Properties predicted by machine learning (not first-principles results):

Compound, Space group, Functional, Maximum plasma frequency [eV]
CrCu14Zn, Amm2, ML-DFT-r2SCAN, 5.47
Zr3Co3Mo2Pt3F8, "P4/nmm, no. 129", ML-DFT-r2SCAN, 3.18
CaZrCo2, "P4/mmm, no. 123", ML-DFT-r2SCAN, 3.70
SrPtGaAl2, "P-1, no. 2", ML-DFT-r2SCAN, 4.63
SrPdZnSn2, P4/nmm, ML-DFT-r2SCAN, 5.40
ordered Mg2.5Zn2.5Pd, "Immm, no. 71", ML-DFT-r2SCAN, 6.68
Ba2Ru2Cu4P5, "I4mm, no. 107", ML-DFT-r2SCAN, 3.65
NbFeRuPt, "Pmmm, no. 47", ML-DFT-r2SCAN, 5.18
Pr7TaSi8B21, "I-4m2, no. 119", ML-DFT-r2SCAN, 3.02
Sr(BF4)3, "P63/m, no. 176", ML-DFT-r2SCAN, 0.41
HfPtIn, P4/mmm, ML-DFT-r2SCAN, 4.81
SnGeC, "C2/m, no. 12", ML-DFT-r2SCAN, 3.29